1. NaNdP4O12 [P21/c], (100) surface, from the bulk band edges: ML-r2SCAN meta-GGA (remark: 4f levels left out) ionization energy 8.33 eV
2. RaThN2 [P63/mmc], (30-31) surface, from the bulk band edges: ML-r2SCAN meta-GGA ionization energy 2.08 eV
3. CsP₂AtO₈ (100) surface [C2/m], from the bulk band edges: ML-r2SCAN meta-GGA ionization energy 7.81 eV
4. Ba3Cr2MoO9 [P63/mmc], (11-20) surface, from the bulk band edges: ML-HSE06 hybrid DFT ionization energy 6.01 eV
5. AgInF4 [C2/c], (001) surface, from the bulk band edges: ML-r2SCAN meta-GGA ionization energy 6.99 eV
6. MgTiZn₇O₁₀ (103) surface [P2/m], from the bulk band edges: ML-r2SCAN meta-GGA ionization energy 5.52 eV
7. half-Heusler ZrCoBi (110) surface, from the bulk band edges: ML-r2SCAN+rVV10 ionization energy 4.26 eV
8. gallia (Ga₂O₃) [R3̄c], (112̄6) facet, from the bulk band edges: ML-HSE06 hybrid DFT ionization energy 8.63 eV
9. CuZnVO₄ (101̄0) surface [R3̄], from the bulk band edges: ML-r2SCAN meta-GGA ionization energy 5.68 eV
10. Sr₃Y₂O₆ (112̄0) surface [P3̄m1], from the bulk band edges: ML-r2SCAN meta-GGA ionization energy 3.90 eV
11. BaMn(SeO3)2 [P21/c], (10-1) surface, from the bulk band edges: ML-HSE06 hybrid DFT ionization energy 6.45 eV
12. ferric niobate (FeNbO₄) [P2/c], (010) facet, from the bulk band edges: ML-r2SCAN meta-GGA ionization energy 7.06 eV